ML-r2SCAN+rVV10 with HSE06 band edges predicts that TbHg (100)/CuCl (110) (remark: this method failed a lab check; 4f levels left out) has an electron barrier of 0.78 eV.

ML-r2SCAN+rVV10 with HSE06 band edges gives Nb (111)/ε-GaSe (0001) (remark: this method failed a lab check) an electron barrier of 1.18 eV.

ML-r2SCAN+rVV10 with HSE06 band edges predicts that Y2BiO2 (001)/Ca4Sb2O (001) (remark: this method failed a lab check) has an electron barrier of 0.16 eV.

ML-r2SCAN+rVV10 with HSE06 band edges predicts that Pnma TiSi(001) on Ia-3 Lu2O3(110) (remark: this method failed a lab check) has an electron barrier of 1.56 eV.

ML-r2SCAN+rVV10 with HSE06 band edges gives TiRe (100)/MgO (100) (remark: this method failed a lab check) an electron barrier of 2.64 eV.

ML-r2SCAN+rVV10 with HSE06 band edges predicts that Ag (110)/RbYS2 (10-14) (remark: this method failed a lab check) has an electron barrier of 0.78 eV.

ML-r2SCAN+rVV10 with HSE06 band edges gives Pt2Si (112)/Gd2O3 (110) (remark: this method failed a lab check; 4f levels left out) an electron barrier of 2.51 eV.

ML-r2SCAN+rVV10 with HSE06 band edges predicts that ZrSi2 (010)/CaMg2As2 (0001) (remark: this method failed a lab check) has an electron barrier of 0.71 eV.

ML-r2SCAN+rVV10 with HSE06 band edges gives Co2FeGa (111)/CuAlSe2 (110) (remark: this method failed a lab check) an electron barrier of 1.07 eV.

ML-r2SCAN+rVV10 with HSE06 band edges predicts that Fm-3m PtIn2(111) on P63/mmc LiO(0001) (remark: this method failed a lab check) has an electron barrier of 2.90 eV.

ML-r2SCAN+rVV10 with HSE06 band edges gives Fm-3m Cu(110) on I-42d CuInTe2(110) (remark: this method failed a lab check) an electron barrier of 0.31 eV.

ML-r2SCAN+rVV10 with HSE06 band edges gives VH2 (111)/YOF (0001) (remark: this method failed a lab check) an electron barrier of 2.86 eV.

ML-r2SCAN+rVV10 with HSE06 band edges gives TiAl (101)/cubic CuI (110) (remark: this method failed a lab check) an electron barrier of 1.26 eV.

ML-r2SCAN+rVV10 with HSE06 band edges gives P4/mmm TaRu(101) on F-43m AlP(110) (remark: this method failed a lab check) an electron barrier of 0.51 eV.

ML-r2SCAN+rVV10 with HSE06 band edges predicts that TmAu (110)/K2Te (110), coincidence cell 2 (remark: this method failed a lab check; 4f levels left out) has an electron barrier of 0.40 eV.

ML-r2SCAN+rVV10 with HSE06 band edges predicts that Pm-3m RuAl(111) on Fddd Ag2SO4(001) (remark: this method failed a lab check) has an electron barrier of 1.20 eV.

ML-r2SCAN+rVV10 with HSE06 band edges predicts that Cu (110)/Li3P (10-10), coincidence cell 2 (remark: this method failed a lab check) has an electron barrier of -0.02 eV.

ML-r2SCAN+rVV10 with HSE06 band edges predicts that Pm-3n Nb3Sn(110) on P42/mnm FeGa3(111) (remark: this method failed a lab check) has an electron barrier of 0.35 eV.

ML-r2SCAN+rVV10 with HSE06 band edges gives ScAl3 (100)/Cu2O (110) (remark: this method failed a lab check) an electron barrier of 0.64 eV.

ML-r2SCAN+rVV10 with HSE06 band edges gives rock-salt NbN (100)/SrS2 (001) (remark: this method failed a lab check) an electron barrier of 1.32 eV.

ML-r2SCAN+rVV10 with HSE06 band edges predicts that Ag (111)/KZnF3 (100) (remark: this method failed a lab check) has an electron barrier of 2.68 eV.

ML-r2SCAN+rVV10 with HSE06 band edges predicts that TiW (110) [bcc (110)]/LiNbO3 (11-20) (remark: this method failed a lab check) has an electron barrier of 0.66 eV.

ML-r2SCAN+rVV10 with HSE06 band edges gives Fd-3m YRh2(100) on Pnma CaH2(011) (remark: this method failed a lab check) an electron barrier of 1.21 eV.

ML-r2SCAN+rVV10 with HSE06 band edges gives Cmcm Zr3AlN(010) on I-42m Ag2BaGeS4(100) (remark: this method failed a lab check) an electron barrier of 0.84 eV.

ML-r2SCAN+rVV10 with HSE06 band edges gives Nb5Se4 (110)/Cu2ZnSiTe4 (001) (remark: this method failed a lab check) an electron barrier of 0.36 eV.

ML-r2SCAN+rVV10 with HSE06 band edges predicts that Be (0001)/Ag2O (110) (remark: this method failed a lab check) has an electron barrier of 0.26 eV.

ML-r2SCAN+rVV10 with HSE06 band edges gives Hf (10-11)/SnO2 (110) (remark: this method failed a lab check) an electron barrier of -0.71 eV.

ML-r2SCAN+rVV10 with HSE06 band edges predicts that Pb (110)/CaCN2 (01-12) (remark: this method failed a lab check) has an electron barrier of 2.60 eV.

ML-r2SCAN+rVV10 with HSE06 band edges predicts that Ni2Si (001)/Ar (100) (remark: this method failed a lab check) has an electron barrier of 3.87 eV.

ML-r2SCAN+rVV10 with HSE06 band edges gives TaRu (101)/GaBO3 (10-11) (remark: this method failed a lab check) an electron barrier of 1.74 eV.

ML-r2SCAN+rVV10 with HSE06 band edges predicts that PdCoO2 (0001)/SrAgP (0001) (remark: this method failed a lab check) has an electron barrier of 0.96 eV.

ML-r2SCAN+rVV10 with HSE06 band edges predicts that TaSi2 (10-10)/zinc-blende BN (110) (remark: this method failed a lab check) has an electron barrier of 2.74 eV.